Formula & Symmetry & Functional & E$_{form}$ [eV per atom] \\
\hline
Sn$_3$Mn$_2$GdLa$_{15}$As$_2$ & I-4m2, No. 119 & ML-DFT-r2SCAN & -0.57 \\
Ga$_2$BeB$_2$ & Cmmm, No. 65 & ML-DFT-r2SCAN & 0.16 \\